Approximate values from a learned model for possibly hypothetical materials

[ML-PBE0] Zr3Hf9Ca8O32 [C2/m]: static permittivity = 19.4
[ML-r2SCAN+U and HSE06] WLaRa2O6 [C2/m]: static permittivity = 33.3